Estimates, from a fitted model

Columns: ML-estimated band gap [electronvolts]; ML-estimated θ_D [K]
As2Ru0.08Fe0.92 | 0.23 505
MgIn2Te0.4Se3.6 | 1.9 191
K2Cr12Se19 | 0.72 255
Ag$_9$Mn$_7$O$_{21}$ | 1.1 279
RbSnI$_{1.11}$Cl$_{1.89}$ (space group Pnma) | 2.5 139
CaFe$_{1.8}$Ba$_{0.2}$As$_2$ | 0.19 272
IrSe$_{1.92}$O$_{0.08}$ | 0.8 248
Li$_{0.04}$Na$_{0.96}$Se$_2$As | 1.7 189
Ag$_3$TeBrO$_4$ (space group P2$_1$/c) | 1.8 179
Sn$_{0.1}$Ge$_{0.9}$Se | 1.1 213
Zn$_{0.9}$Cd$_{0.1}$S | 3.4 325
Rb2MnH9 | 3.5 253
SrZnSnS$_4$ | 2.9 257
BrF (space group Cmc2$_1$) | 2.8 144
GaN$_{0.9}$Sb$_{0.1}$ | 1.9 549
LaY$_3$O$_6$ | 5.5 443
Hg$_{0.9}$Zn$_{0.1}$Se | 0.51 152
Bi$_4$Ge$_{1.2}$Si$_{1.8}$O$_{12}$ | 3.9 346
Co2NdTaO6 | 2.3 422
K$_{0.8}$Cs$_{0.2}$CdCl$_3$ | 4.9 193
Ca3Bi2MoO9 | 3.0 317
YMgBe2Sb2P | 0.47 340
Cd$_3$AsS$_4$Br | 2.5 205
Sr$_3$InSe$_4$Cl | 2.8 219